A fitted model's guesses for known or invented materials.

With ML-DFT-r2SCAN, we obtain for BaThN2 (R-3m, No. 166) an ε_elec from r2SCAN of 8.1.
With ML-DFT-r2SCAN, we obtain for the (110) surface of MgCaO2 (P4/mmm) a γ_surf of 0.76 J/m^2.
With ML-r2SCAN+rVV10, we obtain for (PH4)2PaF7(100) (P2_1/c, No. 14) a γ_surf of 0.16 J/m^2.
Calculations on Tl(0001) on rock salt-structured ZrC(001) with ML-r2SCAN+rVV10 (remark: this method failed a lab check) yield a reversible work per unit area to separate the interface into two free surfaces of 1.14 J/m^2.
Calculations on ordered Sc0.5Ga0.5N (C2/m, No. 12) with ML-DD-RSH-CAM with spin-orbit coupling yield a predicted band gap of 3.24 eV.
Calculations on Tl2SrSnCl6 (R3) with ML-r2SCAN+rVV10 yield a hole effective mass m_p* of 2.89 m_e.
With ML-DFT-r2SCAN, we obtain for ZrMn4Ga4Se4(100) (I4/mmm, No. 139) a γ_surf of 0.48 J/m^2.
With ML-r2SCAN+rVV10, we obtain for the (011) surface of MgCd6Ge3Sb2O18 (Pnma) (from the bulk band edges) an ionization energy of 7.02 eV.
Calculations on amorphous Si0.422C0.289N0.289:H (55 at.% H, mass density 2.217 g cm⁻³) with ML-r2SCAN+rVV10 (remark: a learned potential made the glass) yield a formation energy relative to the pure elements of -0.25 eV/atom.
Calculations on the NiTe2–1L-GaTe interface with ML-r2SCAN+rVV10 yield an unrelaxed interfacial cleavage energy of 0.25 J/m^2.
Calculations on Ge and V on each other's sites in GeV2S7 (Pa-3) (charge: 0) with ML-DFT-r2SCAN yield a formation energy of a close antisite pair of 1.29 eV.
With an ML model of a dielectric-dependent hybrid + SOC, we obtain for KTa0.75Nb0.25O3/YInO3 on Ba0.5Pb0.5SnO3(001) (remark: this method failed a lab check) a barrier height for electrons going from KTa0.75Nb0.25O3 to YInO3 of 1.27 eV.
Calculations on ZnO/In0.1875Al0.0625Ga0.75N on ZnO(10−10) with ML-HSE06 + SOC (remark: this method failed a lab check) yield a barrier height for holes going from ZnO to In0.1875Al0.0625Ga0.75N of -0.08 eV.
With ML-r2SCAN+rVV10 with HSE06 band edges, we obtain for Fm-3m Pt(110) on Amm2 La4O4Se3(100) (remark: this method failed a lab check) a Φ_Bn of 0.99 eV.
With ML-r2SCAN, quasi-harmonic to first order, we obtain for CaMg3Ni6Sb2 (I4/mmm, No. 139) a r²SCAN orientation-averaged coefficient of linear thermal expansion at 300 K of 18.7 10⁻⁶/K.
With ML-DFT-r2SCAN, we obtain for HfMg4P2Ir2Au4 (I-4m2) a formation energy per atom of -0.61 eV/atom.